# Neural-network predictions for known or invented materials

Compound & Symmetry & Functional & Estimated E$_{g}$ [eV] \\
\hline
Ba3Sn3Bi4 & Pm & ML-HSE06 & 0.00 \\
Gd$_{3}$RuO$_{7}$ & No. 36 & ML-r2SCAN & 1.13 \\